Properties predicted by machine learning (not first-principles results)

According to ML-r²SCAN, Sc2CuAuO4 (P-6m2) (at 300 K) has a k_L (no isotope scattering) of 16 W m-1 K-1.

At the ML-r2SCAN+U level, Ba2CeUTl2NiO10 (C2/m) shows an incompressibility of 95 GPa.